Surrogate-model predictions

ML-DFT-r2SCAN run on platinum (Pt), (211) face finished: work function φ = 5.52 eV
ML-r2SCAN+rVV10 run on orthorhombic platinum gold indium telluride PtAuInTe₃(010) surface [Cmcm] finished: work function φ = 4.75 eV